Machine-learning estimates, not calculations

| crystal | case | method | result |
|---|---|---|---|
| rock-salt MgO | complex of potassium replacing a magnesium atom and lithium substituting for magnesium | ML-estimated HSE06 | energy gain upon K_Mg(+1) + Li_Mg(+1) → K_Mg–Li_Mg(+2) 1.35 eV |
| 2H-WSe2 | single Lu atom replacing W immediately neighbouring one H atom in an interstitial position | ML-HSE06 | complex binding energy with E_F at the conduction band's bottom 0.86 eV |
| germanium | P_Ge-Te_Ge complex | surrogate HSE06 | neutral binding energy 0.33 eV |
| litharge-type SnO | Al_Sn-Be_i pair | ML-estimated HSE06 | neutral binding energy 1.28 eV |